Estimated by a model fitted to DFT

formula; space group; system; theory; result
silicon; -; Pd substituting for Si in the first coordination shell of Be at an interstitial site; ML-HSE06; equilibrium binding energy at mid-gap 1.17 eV
HfO2; Pca21; first-neighbour pair formed by Sc on the Hf sublattice and the Be interstitial; ML-estimated HSE06; binding energy of the complex formed via Sc_Hf(0) + Be_i(+2) → Sc_Hf–Be_i(+2) 0.35 eV
bixbyite In2O3; Ia-3; Sn_In substitutional defect and P occupying one O site side by side; ML-HSE06; energy released by the reaction P_O(-1) + Sn_In(+1) → P_O–Sn_In(0) 0.7 eV
alpha-quartz SiO2; P3221; nearest-neighbour pair of interstitial K and an interstitial K atom; surrogate HSE06; charge-conserving binding energy for K_i(+1) + K_i(+1) → K_i–K_i(+2) -0.95 eV
4H-SiC; -; substitutional Sb on the Si sublattice paired with a C_i interstitial; surrogate HSE06; charge-neutral pair binding energy 1.08 eV
anatase TiO2; I41/amd; nearest-neighbor pair of a Ni_i interstitial and a Na_Ti substitution; estimated HSE06; binding energy (positive if they attract) (Na_Ti(-3) + Ni_i(+1) → Na_Ti–Ni_i(-2)) 0.64 eV
hexagonal GaN; -; 1NN complex of one Mn atom in place of a host Ga atom with interstitial Mn; estimated HSE06; binding energy (positive if they attract) (Mn_Ga(0) + Mn_i(+2) → Mn_Ga–Mn_i(+2)) 1.51 eV
c-BN; -; Re_B-B_i pair; ML-HSE06; energy lowering upon pairing, Re_B(0) + B_i(-1) → Re_B–B_i(-1) 4.33 eV